This document contains no calculations or measurements, only machine-learned estimates of what each named method would give. Some random noise has been added.

The ML-HSE06 functional places the pair binding strength (energy by which the neutral pair lies below its separate neutral constituents) for one Y atom in place of a host Si atom directly beside a single Pd interstitial in Si (Fd-3m) at 2.0 eV.
We consider Nb occupying one Ge site directly beside substitutional Al on the Si site in SiGe, for which the ML-HSE06 association energy (energy released on pairing, with all species neutral) is about 0.61 eV.
We report the ML-HSE06 interstitial detachment energy (cost of moving the added interstitial far from the cluster, all species neutral) for a vacancy decorated with two Te on adjacent substitutional sites in silicon with the Ag interstitial attached as 3.4 eV.
Result for interstitial S trapped by a cluster of four S substituted next to a vacancy in Ge (Fd-3m), ML-HSE06 level, attachment energy (one extra neutral interstitial joining a neutral cluster, positive if bound): 1.8 eV.
Estimated capture energy (drop in energy on adding one neutral interstitial to the neutral cluster) for a dopant-vacancy complex of composition S4V in germanium after capturing the S_i defect (ML-HSE06): 2.0 eV.
We consider an interstitial Na atom attached to a monovacancy with four In substituted in its first shell in germanium (remark: all defects neutral), for which the ML-HSE06 incremental interstitial binding energy is 0.9 eV.
Density functional theory with ML-HSE06 puts the neutral-pair binding energy for substitutional Sc on the Si site and a vacant Ge site side by side in SiGe, ordered as zinc blende (the real alloy is random) at 2.9 eV.
ML-HSE06 predicts the binding energy (cost of moving the two defects far apart, all species neutral) for a pair of adjacent defects in Si (Fd-3m) comprising a single Na atom replacing Si and a substitutional Be atom to be 2.09 eV.
Within the ML-HSE06 approximation, the sequential binding energy (energy with which the preformed neutral cluster holds one further neutral interstitial) for a single Ge4V defect in silicon with one Cu atom in an interstitial position attached takes the value about 3.4 eV.
[ML-HSE06] The neutral-pair binding energy (positive when the pair is more stable than its separate neutral parts) for a substitutional Li atom in the first coordination shell of an extra Li atom between lattice sites in germanium is about 1.5 eV.
Modelling a single As3BiV defect in germanium with ML-HSE06, one finds that the total neutral-cluster binding energy is 6.60 eV.
The ML-HSE06 result for the association energy (energy released on pairing, with all species neutral) of a complex of Sb substituting for Ge and S at an interstitial site at nearest-neighbour separation in Ge is 0.8 eV.
The ML-HSE06 cumulative binding energy for a vacancy decorated with three Zn on adjacent substitutional sites in Si (Fd-3m) (remark: all defects neutral) is about 5.30 eV.
The ML-HSE06 data give the binding energy (energy released when two neutral defects form a neutral pair) for a defect pair in Ge with the Zn_i defect next to Ga occupying one Ge site as 1.5 eV.
We report the ML-HSE06 complex binding energy (sum of the two neutral formation energies minus that of the neutral pair) for interstitial Pt with O occupying one Si site as its nearest neighbour in SiGe, ordered as zinc blende (the real alloy is random) as 1.8 eV.
ML-HSE06 predicts the total binding energy (fully separated minus clustered, neutral charge states throughout) for the dopant-decorated vacancy In3BeV in silicon to be 6.62 eV.
